Estimated by a model fitted to DFT

Within ML-DFT-HSE06, the (Ag_Hf + P_O) complex in m-hafnia is found to have a binding energy (positive if they attract) (between neutral defects) of 6.45 eV.